These calculated values have been blurred a little, so none is exact.

For Mg interstitial migration in tetragonal SrTiO3 (I4/mcm, 2+ charge state), the migration barrier (in all three dimensions) expected from approximate DFT-HSE06 is about 0.19 eV.
The approximate PBE0 result for the transition level above valence band (+2/0) of an oxygen divacancy in InGaZnO4 (P2/m, an ordered alloy) is 3.70 eV.
The value we adopt for the approximate r2SCAN+rVV10 unrelaxed work of separation of a Ni(111) contact to ML SnS is 1.3 J/m².
In the approximate DFT-HSE06 description of Sc on Si's site next to interstitial H in 4H-SiC (P63mc) (remark: at or just beyond a band edge in HSE06), the transition level above valence band (+1/0) is -0.14 eV.
If you need the segregation energy at the deepest site for rhodium containing dissolved copper at 400 kelvin, approximate DFT-r2SCAN gives about -0.35 eV.
The short answer is that the approximate r2SCAN with HSE06 band edges hole barrier for the AuAl2/AlGaN2(000-1) interface (remark: this method failed its lab check) is 2.09 eV.
This section concerns N in place of Ge or Si at the interface of Si0.75Ge0.25 on Si(110) (1.19×10¹⁴ per cm²) (remark: another sort of site lies lower; the alloy is an ordered stand-in), whose shift of the band offsets (Si0.75Ge0.25 less Si) in approximate DFT-HSE06 is about -0.01 eV.
According to approximate DFT-r2SCAN, the shift of the band offsets (In0.5Ga0.5P less GaAs) for Fe substituting for Ga or In at the In0.5Ga0.5P/GaAs(001) interface (1.56×10¹⁴ per cm²) equals about 0.03 eV.
The approximate r2SCAN+rVV10 prediction for the unrelaxed work of separation of a Zn(0001) contact to ML Bi2Se3 is about 0.58 J/m².
Note that the approximate PBE0 transition level above valence band (+5/+3) for a substitutional Ta impurity at the Hf site next to a substitutional S impurity at the O site in m-HfO2 (remark: S_O–Ta_Hf(+5) may not be converged; the host may rearrange around S_O–Ta_Hf(+5); a level of S_O–Ta_Hf may be missing) is 1.74 eV.
Evaluating the segregation energy (from the interior of Si0.5Ge0.5) for lead occupying Ge or Si lattice sites at the interface of Si0.5Ge0.5 on (001)-oriented silicon (1.69×10¹⁴ per cm²) (remark: the alloy is an ordered stand-in) with approximate DFT-r2SCAN gives -0.1 eV.
As for Ga for Si in plane 2 (site 3, with 2 Ti and 4 Si as neighbours) at a contact of amorphous Ti0.50Si0.50 on Si, sample 14, the segregation energy from the bulk with approximate r2SCAN (VASP, relaxed, k points: 4) comes out at -1.50 eV.
The approximate r2SCAN+rVV10 with HSE06 band edges result for the conduction offset (film less substrate) of cubic Ca4Al6O13(100)/rhombohedral Ca2PI(10-14) is -0.83 eV.
For a system consisting of the H interstitial next to a substitutional P impurity at the Si site in 4H-SiC (P63mc), the approximate DFT-HSE06 transition level above valence band (+2/0) is about 1.16 eV.
Modelling the H interstitial next to a missing Al atom in zinc-blende AlAs (remark: v_Al–H_i can rearrange into a lower defect) with approximate DFT-r2SCAN, one finds that the transition level above valence band (0/-1) is about 0.62 eV.
In this work, the binding energy (positive if they attract) (between neutral defects) for Cl on C's site next to Ga on Si's site in 4H-SiC (P63mc) at the approximate DFT-HSE06 level is about 3.4 eV.
As for Fd-3m Si(100) on P-4m2 InGaAs2(001) [zincblende (100)], the conduction offset (film less substrate) with approximate r2SCAN+rVV10 with HSE06 band edges comes out at about 0.6 eV.
For a system consisting of a (10-13) grain boundary in Ru, second form, with S for its tight atom, the approximate DFT-r2SCAN segregation energy per defect is about -2.29 eV.
